Estimates, from a fitted model

# ML-estimated formation enthalpy [eV per atom]; ML-estimated Young's modulus [GPa]
Cs2SiI6 is -1.04, 13.2
Fd-3m Si0.94Sn0.06 is -0.02, 140
Ni$_2$MnSi is -0.44, 131
AuNaRb$_2$Se$_3$ is -0.92, 22.0
Li2Ti9N8 is -1.63, 327
Se0.9S0.1 is 0.01, 25.1
DyNaF$_4$ is -4.00, 87
CsSb3 is -0.27, 17.4
La$_{0.9}$Nd$_{0.1}$CoO$_{2.992}$ is -2.59, 191
Ta$_{0.04}$Ti$_{0.96}$S$_2$ is -1.44, 67
SmF2 is -3.92, 89
Hf$_2$Ti is -0.03, 127
Ca2S5Pb3O20 is -1.88, 67
Bi$_2$KBr$_7$ (P$\bar{1}$, No. 2) is -0.99, 15.7
Pt$_{76}$Au$_{24}$ is 0.04, 169
Cr$_{0.75}$Ti$_{2.25}$Si is -0.57, 234
AlHo$_3$ (Pm$\bar{3}$n, No. 223) is -0.29, 71
Cu$_3$In$_2$Eu$_3$Se$_9$ is -1.15, 54
GaMgKF$_6$ is -3.34, 81
Ba$_{14}$Ge$_{19}$ (R$\bar{3}$c, No. 167) is -0.64, 45.9
Cd$_{0.98}$Mg$_{0.02}$O is -1.36, 125
TiNa$_4$Ge$_2$C$_8$O$_{18}$ is -1.68, 43.2
ZnKCl$_3$ is -1.82, 22.6
Pb$_2$Yb (P6$_3$/mmc, No. 194) is -0.50, 54
PdAl$_3$Ba$_2$F$_{15}$ is -3.62, 67
KLa2AuNCl7 is -1.98, 31.6
MgCl is -1.62, 47.7
RuZr$_2$ (I4/mcm, No. 140) is -0.44, 81
LiP$_3$HgO$_9$ is -2.17, 69
Na6ScPd3I12Br3 is -1.06, 15.3
NbTm$_3$O$_7$ is -3.67, 203
Fe1.17Bi0.83O3 is -1.51, 112